Properties predicted by machine learning for possibly hypothetical materials (not first-principles results)

In5AlO4 (R-3m) by ML-r2SCAN => E$_{f}$ -1.50 eV per atom
Ca$_{14}$CdZnO$_{16}$ (Ama2), absolute temperature 300 K by ML-r2SCAN => isotopically pure lattice thermal conductivity 5.6 W/(m·K)
Ac$_{2}$Po$_{5}$O$_{13}$ (I$\bar{4}$m2) by ML-HSE06 => estimated band gap E$_{g}$ 2.69 eV
non-crystalline AsSeS (atomic ratio As:Se:S = 5:9:86) by ML-r2SCAN (remark: a learned potential made the glass) => low-frequency dielectric constant 5.08
NaZnSn$_{5}$ (P2$_{1}$) by ML-r2SCAN+rVV10 => elastic shear modulus 20.1 GPa
Ni7Rh3 (Amm2) by ML-r2SCAN => E$_{f}$ 0.03 eV per atom
YPd$_{2}$Zn (P6$_{3}$/mmc) by ML-r2SCAN => Drude plasma frequency 5.01 eV
non-crystalline Si$_{22.7}$Ti$_{10.7}$O$_{66.7}$ by ML-r2SCAN+rVV10 (remark: a learned potential made the glass) => formation energy -3.04 eV per atom